Machine-learning estimates for known or invented materials

Calculations on Ba5Rh2Ag in I4/mcm with ML-DFT-r2SCAN yield a ρλ figure of merit along the worst transport axis of 41.7 ×10⁻¹⁶ Ω m². Calculations on intermetallic La2Mg12In12Sn in P-3 with ML-DFT-r2SCAN yield a ρλ figure of merit along the worst transport axis of 27.1 ×10⁻¹⁶ Ω m². Calculations on intermetallic Ca3Au4Pt4 in Immm with ML-DFT-r2SCAN yield a ρλ figure of merit along the worst transport axis of 30.4 ×10⁻¹⁶ Ω m². With ML-DFT-r2SCAN, we obtain for intermetallic Sr2Ag3Zn4Bi in P-4m2 a ρλ figure of merit along the worst transport axis of 60 ×10⁻¹⁶ Ω m². With ML-DFT-r2SCAN, we obtain for intermetallic Al3VCo5Pt9 in P4/mmm a ρλ figure of merit along the worst transport axis of 31.4 ×10⁻¹⁶ Ω m². Calculations on SLa2Sc in R-3m with ML-DFT-r2SCAN yield a ρλ figure of merit along the worst transport axis of 34.1 ×10⁻¹⁶ Ω m². With ML-DFT-r2SCAN, we obtain for UPb2Si2 in I4/mmm a ρλ figure of merit along the worst transport axis of 36.4 ×10⁻¹⁶ Ω m². With ML-DFT-r2SCAN, we obtain for Ca2GaCu4Ni2Ag in Cm a ρλ figure of merit along the worst transport axis of 20.3 ×10⁻¹⁶ Ω m². With ML-DFT-r2SCAN, we obtain for Zn12Si3P in Pmmm a ρλ figure of merit along the worst transport axis of 24.8 ×10⁻¹⁶ Ω m². With ML-DFT-r2SCAN, we obtain for intermetallic SrTi5 in P6/mmm a ρλ figure of merit along the worst transport axis of 43.3 ×10⁻¹⁶ Ω m². Calculations on intermetallic Ba2Pt4CuGa3 in P-4m2 with ML-DFT-r2SCAN yield a ρλ figure of merit along the worst transport axis of 35.9 ×10⁻¹⁶ Ω m². With ML-DFT-r2SCAN, we obtain for intermetallic TiAl2Co2Ni in R-3m a ρλ figure of merit along the worst transport axis of 26.0 ×10⁻¹⁶ Ω m². With ML-r2SCAN+rVV10, we obtain for the barium scandium zirconium sulfide Ba2ScZrS6 in P21/c a ρλ figure of merit along the worst transport axis of 43.8 ×10⁻¹⁶ Ω m². With ML-DFT-r2SCAN, we obtain for Ti6ZnGa11IrPt in C2 a ρλ figure of merit along the worst transport axis of 33.3 ×10⁻¹⁶ Ω m². With ML-DFT-r2SCAN, we obtain for Ti4Ni3Cu in R-3m a ρλ figure of merit along the worst transport axis of 14.3 ×10⁻¹⁶ Ω m². With ML-DFT-r2SCAN, we obtain for intermetallic Rh5AuZn6 in C2/m a ρλ figure of merit along the worst transport axis of 14.5 ×10⁻¹⁶ Ω m². Calculations on Eu3Ga4Ge4 in C2/m with ML-DFT-r2SCAN yield a ρλ figure of merit along the worst transport axis of 64 ×10⁻¹⁶ Ω m². Calculations on CaGaSbPd2Pt2 in P42/mnm with ML-DFT-r2SCAN yield a ρλ figure of merit along the worst transport axis of 21.8 ×10⁻¹⁶ Ω m². Calculations on intermetallic V2Zn3Ni2Ir3 in P4mm with ML-DFT-r2SCAN yield a ρλ figure of merit along the worst transport axis of 38.1 ×10⁻¹⁶ Ω m². Calculations on HfAl2 in Cmcm with ML-DFT-r2SCAN yield a ρλ figure of merit along the worst transport axis of 28.2 ×10⁻¹⁶ Ω m². With ML-DFT-r2SCAN, we obtain for MgVIr6 in P4/mmm a ρλ figure of merit along the worst transport axis of 9.5 ×10⁻¹⁶ Ω m². With ML-DFT-r2SCAN, we obtain for BaCu2Ga in R-3m a ρλ figure of merit along the worst transport axis of 47.8 ×10⁻¹⁶ Ω m². With ML-DFT-r2SCAN, we obtain for intermetallic Cu2IrIn in P4/mmm a ρλ figure of merit along the worst transport axis of 18.3 ×10⁻¹⁶ Ω m². Calculations on intermetallic Sc8GaAl2 in Immm with ML-DFT-r2SCAN yield a ρλ figure of merit along the worst transport axis of 48.1 ×10⁻¹⁶ Ω m². Calculations on La3Mg7Al4Ga6Ni3 in P4/mmm with ML-DFT-r2SCAN yield a ρλ figure of merit along the worst transport axis of 57 ×10⁻¹⁶ Ω m². With ML-DFT-r2SCAN, we obtain for intermetallic LiCa2Zn18Ru3 in C2 a ρλ figure of merit along the worst transport axis of 30.1 ×10⁻¹⁶ Ω m². Calculations on the zirconium palladium germanide ZrPd8Ge2 in Immm with ML-DFT-r2SCAN yield a ρλ figure of merit along the worst transport axis of 32.4 ×10⁻¹⁶ Ω m². Calculations on the niobium palladium phosphide NbPdP2 in Pnma with ML-DFT-r2SCAN yield a ρλ figure of merit along the worst transport axis of 36.1 ×10⁻¹⁶ Ω m². Calculations on Mg12In9Ga2AgSn7 in P4mm with ML-DFT-r2SCAN yield a ρλ figure of merit along the worst transport axis of 18.6 ×10⁻¹⁶ Ω m². With ML-DFT-r2SCAN, we obtain for the yttrium indium rhodium silicide Y2InRh4Si3 in P-4m2 a ρλ figure of merit along the worst transport axis of 20.9 ×10⁻¹⁶ Ω m². Calculations on the manganese titanium sulfide Mn2TiS6 in C2/m with ML-r2SCAN+rVV10 yield a ρλ figure of merit along the worst transport axis of 716 ×10⁻¹⁶ Ω m². With ML-DFT-r2SCAN, we obtain for intermetallic RhPd2Co6 in P-3m1 a ρλ figure of merit along the worst transport axis of 12.1 ×10⁻¹⁶ Ω m².